Approximate values from a learned model for possibly hypothetical materials.

Au10 In15 La9 Os2 Zn3 in F-43m, #216 was studied in ML-DFT-r2SCAN, where its elastic constant C11 equals 113 GPa.

Ca7 In6 Y7 in Pnma, #62 was studied in ML-DFT-r2SCAN, where its elastic constant C11 equals 68 GPa.

RbV(HPSe3)2 in Cmc21 was studied in ML-r2SCAN+U, where its elastic constant C11 equals 42 GPa.

Within ML-DFT-r2SCAN, Cr1 Mn1 P1 Te4 in C2/c, #15 is found to have an elastic constant C11 of 62 GPa.

Ba1 In1 Sn4 in Immm, #71 was studied in ML-DFT-r2SCAN, where its elastic constant C11 equals 67 GPa.

Ag3 Te4 in R-3m, #166 was studied in ML-r2SCAN+rVV10, where its elastic constant C11 equals 79 GPa.

Within ML-DFT-r2SCAN, V4WNi in C2/m is found to have an elastic constant C11 of 332 GPa.

Within ML-DFT-r2SCAN, BaPd5Sb2 in Immm is found to have an elastic constant C11 of 121 GPa.

Within ML-DFT-r2SCAN, B2 Ga1 Hf2 in Pmn2₁, #31 is found to have an elastic constant C11 of 374 GPa.

Within ML-DFT-r2SCAN, Cr1 Mn4 Ti5 in P4/mmm, #123 is found to have an elastic constant C11 of 163 GPa.

Within ML-DFT-r2SCAN, Sr2Ir4ZnAl3 in P-4m2 is found to have an elastic constant C11 of 183 GPa.

Cu1 La1 Mg1 Ni3 in P-6m2, #187 was studied in ML-DFT-r2SCAN, where its elastic constant C11 equals 166 GPa.